Surrogate-model predictions

With ML-r2SCAN+rVV10, we obtain for marcasite-type CuSe2(101) on bcc Cr(100) an interface separation energy of 3.28 J/m^2.
With ML-r2SCAN+rVV10, we obtain for Pm-3m PrHg(110) on I-42d ZnSiAs2(100) (remark: this method failed a lab check: work of separation) an interface separation energy of 1.56 J/m^2.
With ML-r2SCAN+rVV10, we obtain for PuBr3-type DyCl3(010) on cubic CdS(110) an interface separation energy of 0.21 J/m^2.
With ML-r2SCAN+rVV10, we obtain for tetragonal NbTe4(100) on CsCl-type PrHg(110) an interface separation energy of 1.49 J/m^2.
With ML-r2SCAN+rVV10, we obtain for β-W(111) on tetragonal Ni2B(110) an interface separation energy of 6.12 J/m^2.
Calculations on Pb(001) deposited on CaMoO4(112) with ML-r2SCAN+rVV10 (remark: this method failed a lab check: a work of adhesion's change between two substrates) yield a work of interfacial separation per unit area of 0.37 J/m^2.
Calculations on Fm-3m HfB12(110) on Fm-3m LaMg3(110) with ML-r2SCAN+rVV10 yield an interface separation energy of 4.01 J/m^2.
With ML-r2SCAN+rVV10, we obtain for Ag(111) deposited on Ta2Si(112) (remark: this method has passed no lab check, and failed one on pairs that react) a work of interfacial separation per unit area of 2.52 J/m^2.
With ML-r2SCAN+rVV10, we obtain for Fm-3m Li3Sb(111) on I-42d CuPN2(100) an interface separation energy of 2.41 J/m^2.
With ML-r2SCAN+rVV10, we obtain for P21/c MoO2(100) on P-3m1 Tm2O2S(01-11) (remark: this method failed a lab check: work of separation) an interface separation energy of 1.5 J/m^2.
With ML-r2SCAN+rVV10, we obtain for rhombohedral LiRhO2(0001) on β-Zr2N2S(0001) an interface separation energy of 0.8 J/m^2.
Calculations on Co(0001) deposited on Pd2Si(0001) with ML-r2SCAN+rVV10 (remark: this method has passed no lab check, and failed one on pairs that react) yield a work of interfacial separation per unit area of 3.33 J/m^2.
Calculations on Immm V3B4(001) on P63/mmc Zr(10-10) with ML-r2SCAN+rVV10 yield an interface separation energy of 4.6 J/m^2.
With ML-r2SCAN+rVV10, we obtain for I4/mmm TiGa3(112) on I41/amd Zr9S2(101) an interface separation energy of 3.16 J/m^2.
Calculations on Im-3m Fe(110) on P-3m1 SrMg2As2(10-11) with ML-r2SCAN+rVV10 (remark: this method failed a lab check: work of separation) yield an interface separation energy of 1.41 J/m^2.
With ML-r2SCAN+rVV10, we obtain for monoclinic Ir4Si5(001) on bcc Na(100) an interface separation energy of 1.46 J/m^2.
Calculations on Fm-3m Ca(110) on Fm-3m K2PtCl6(110) with ML-r2SCAN+rVV10 (remark: this method failed a lab check: work of separation) yield an interface separation energy of 2.88 J/m^2.
Calculations on P-6m2 ZrTe(10-11) on I4/mmm In(101) with ML-r2SCAN+rVV10 yield an interface separation energy of 1.71 J/m^2.
Calculations on tetragonal TiAl3(001) on tetragonal LiOH(001) with ML-r2SCAN+rVV10 (remark: this method failed a lab check: work of separation) yield an interface separation energy of 0.54 J/m^2.
Calculations on hexagonal YB2(10-11) on tetragonal Ca4Sb2O(001) with ML-r2SCAN+rVV10 (remark: this method failed a lab check: work of separation) yield an interface separation energy of 1.01 J/m^2.
With ML-r2SCAN+rVV10, we obtain for orthorhombic Pd2B(110) on tetragonal CsAgO(110) (remark: this method failed a lab check: work of separation) an interface separation energy of 0.91 J/m^2.
Calculations on orthorhombic ScGe2(010) on orthorhombic Ca2Si(001) with ML-r2SCAN+rVV10 (remark: this method failed a lab check: work of separation) yield an interface separation energy of 1.72 J/m^2.
With ML-r2SCAN+rVV10, we obtain for Pm-3m VTc(111) on Pm-3m TaIr3(111) an interface separation energy of 4.77 J/m^2.
Calculations on tetragonal Ag2BaGeS4(001) on orthorhombic InOF(011) with ML-r2SCAN+rVV10 yield an interface separation energy of 0.92 J/m^2.
Calculations on Pm-3m LaPb3(111) on P3121 BaZnO2(10-10) with ML-r2SCAN+rVV10 (remark: this method failed a lab check: work of separation) yield an interface separation energy of 1.25 J/m^2.
Calculations on P4/nmm BiOCl(001) on Pnma Sr2Sn(001) with ML-r2SCAN+rVV10 yield an interface separation energy of 0.7 J/m^2.
Calculations on B2 YAg(100) on PbFCl-type LaSF(001) with ML-r2SCAN+rVV10 (remark: this method failed a lab check: work of separation) yield an interface separation energy of 1.54 J/m^2.
With ML-r2SCAN+rVV10, we obtain for cubic YNiBi(110) on perovskite CaSnO3(001) an interface separation energy of 1.91 J/m^2.
Calculations on R-3m Ba3V2O8(0001) on P63/m Si3N4(10-10) with ML-r2SCAN+rVV10 yield an interface separation energy of 1.83 J/m^2.
With ML-r2SCAN+rVV10, we obtain for R-3c Zr3O(0001) on Pm-3m Pd3Sn(100) an interface separation energy of 4.86 J/m^2.
With ML-r2SCAN+rVV10, we obtain for I4/mcm Cr5B3(001) on Pm-3m FeNi3(100) an interface separation energy of 6.5 J/m^2.
With ML-r2SCAN+rVV10, we obtain for fcc Th(111) on Ruddlesden-Popper Ba2ZrS4(001) (remark: this method failed a lab check: work of separation) an interface separation energy of 1.02 J/m^2.